However they are worded, all statements below give machine-learned estimates of the named method's results, not calculations or measurements. Some random noise has been added.

Estimated pair binding energy (neutral charge states, negative if unbound) for a vacancy on the Ge sublattice next to N occupying one Ge site in SiGe (surrogate HSE06): about 2.1 eV.
With the surrogate HSE06 functional, the pair stabilization energy (energy saved by combining two neutral defects into a neutral complex) for the nearest-neighbour pair of an interstitial Ta atom and Y at a site normally held by Si in SiGe, ordered as zinc blende (the real alloy is random) works out to 2.4 eV.
The surrogate HSE06 neutral complex binding energy for a pair of adjacent defects in SiGe, ordered as zinc blende (the real alloy is random) comprising Cu occupying one Ge site and Pd on the Ge sublattice is 0.54 eV.
Using surrogate HSE06, we find that the pair dissociation energy (energy needed to split the neutral pair into isolated neutral defects) for the 1NN complex of the Mn interstitial with a substitutional Y atom in Si is about 2.47 eV.
Our surrogate HSE06 estimate of the capture energy (drop in energy on adding one neutral interstitial to the neutral cluster) for a monovacancy with three As substituted in its first shell in silicon after capturing interstitial Ti is 1.9 eV.
Using surrogate HSE06, we find that the neutral complex binding energy for Cu substituting for Si and the In-on-Si substitution side by side in silicon is 0.70 eV.
With the surrogate HSE06 functional, the defect-pair binding energy for an extra Al atom between lattice sites and B occupying one Ge site side by side in Ge (Fd-3m) (remark: all defects neutral) works out to 1.1 eV.
Question: For the nearest-neighbour pair of the Cr_i defect and one Ru atom in an interstitial position in SiGe, ordered as zinc blende (the real alloy is random), what is the defect-pair binding energy (all species neutral, positive for attraction) in surrogate HSE06? Answer: 1.1 eV.
The surrogate HSE06 data give the trap binding energy (last interstitial only, all species neutral, positive if trapped) for the complex formed when one Hf atom in an interstitial position joins the vacancy-centred As3V cluster in Si as 2.5 eV.
The surrogate HSE06 data give the overall binding energy for a monovacancy with two Si and one B substituted in its first shell in Ge (Fd-3m) (remark: all defects neutral) as 0.09 eV.
According to surrogate HSE06, the pair binding energy for substitutional Bi on the Si site next to Bi at a site normally held by Si in SiGe (remark: all defects neutral) equals 0.4 eV.
The surrogate HSE06 functional places the interstitial detachment energy (cost of moving the added interstitial far from the cluster, all species neutral) for the defect in Ge made by adding an extra Mo atom between lattice sites to the vacancy-dopant cluster Sn3V at 2.0 eV.
Next is one vanadium atom in place of a host Ge atom immediately neighbouring the Mg-on-Ge substitution in germanium (remark: all defects neutral), where surrogate HSE06 puts the pair binding energy at 1.50 eV.
The surrogate HSE06 prediction for the interstitial detachment energy (cost of moving the added interstitial far from the cluster, all species neutral) of the vacancy-dopant cluster S2V in silicon with an interstitial W atom attached is 2.1 eV.
In the case of Ta at a site normally held by Ge and Zr at an interstitial site on neighbouring sites in SiGe, the defect binding energy (pair and separate parts all uncharged, positive means bound) from surrogate HSE06 is 1.3 eV.
